Estimates, from a fitted model

Columns: ML-estimated fundamental gap [eV]; ML-estimated static relative permittivity; ML-estimated elastic modulus E [gigapascals]; ML-estimated Debye temperature [K]
CoNaO8W2 | 2.38 13.4 122 365
triclinic BaCl4O12Pt [P1, No. 1] | 3.12 5.4 26.8 208
K2MgS4Sn | 3.04 8.6 31.3 232
Cu6Fe3Ge3PbSe14 | 1.10 15.0 57 227
Ti0.9Ta0.1O2 | 3.30 61 237 654
monoclinic In3K2LiSe6 [C2/c, No. 15] | 2.39 9.6 30.8 179
AlSe8Ta4 | 0.19 14.3 102 239
LaS4Zn3 | 2.72 15.1 87 317
Bi2Te2.25O0.75 | 0.27 144 48.7 152
LaO3Zn | 3.47 30.3 153 400
F9Rb3SnZn | 7.09 7.0 55 285
CuIn0.95Al0.05S2 | 1.55 10.6 70 278
Al3PSe7 | 2.47 8.4 37.3 212
Ga0.2In0.8P | 1.62 12.2 93 323
Bi1.5Sb0.5S2.7Se0.3 | 1.11 95 44.4 188
C2CuN2O2 | 2.26 4.63 24.6 260